Estimates for ideal, clean interfaces

V(110) on RuO2(100) (rutile structure) by ML-r²SCAN+rVV10 (remark: this method has passed no lab check, and failed one on pairs that react) → work of separation 5.92 J/m^2
Zr$_2$Se(010) deposited on GaSe(0001) (P6$_3$/mmc) by ML-r²SCAN+rVV10 (remark: this method failed a lab check: work of separation) → work of separation 1.25 J/m^2
P4/mbm V3B2(201) on I-42d CdSnP2(110) by ML-r²SCAN+rVV10 (remark: this method failed a lab check: work of separation) → work of separation 2.46 J/m^2
Rh(100) deposited on Cr$_5$B$_3$(001) by ML-r²SCAN+rVV10 → work of separation 6.49 J/m^2